Compound & Functional & Remark & Conduction band discontinuity ΔEc (positive if higher in AlAs0.625P0.375) [eV] \\
\hline
In0.3125Ga0.6875P/AlAs0.625P0.375 on AlP0.5625Sb0.4375(001) & ML-HSE06 + SOC & this method failed a lab check & -0.21 \\